Machine-learning estimates for materials that may not exist:

We ran ML-r2SCAN on Ba4Ag3Au [Pmm2, #25] and found that its shear modulus μ is 11 GPa.

We ran ML-r2SCAN on a (11-1)-oriented surface of CaMnCdP2 [P2/m, #10] and found that its ionization potential is 4.0 eV.

We ran ML-r2SCAN on a learned potential's paths on interstitial Pb (Pb_i) diffusion in Zr3Be8Te2Pb6O32 [Cm, #8] (ion charge: 2, path: the easiest) and found that its migration energy barrier is 0.8 eV.

We ran ML-HSE06 on Na6SrCaBi2O10 [C2] and found that its estimated energy gap is 2.9 eV.

We ran ML-HSE06 on SrTiHfO5 [C2/c] and found that its ε∞ is 3.8.

We ran ML-HSE06 on substitutional C on the N site in magnesium silicon nitride (MgSiN2) [I-42d, #122] (remark: further charges may be stable) and found that its ε(+1/0) − Ev is 0.9 eV.

We ran ML-r2SCAN+rVV10 on amorphous H30C20B26N24 at 1.889 g/cm³ (remark: a learned potential made the glass) and found that its formation energy per atom (E_form) is -0.4 eV atom⁻¹.

We ran ML-HSE06 + SOC on the interface of AlAs with In0.625Al0.3125Ga0.0625P, coherently strained to (001)-oriented InP (remark: this method failed a lab check) and found that its valence-band edge of the first layer above that of the second layer is 0.1 eV.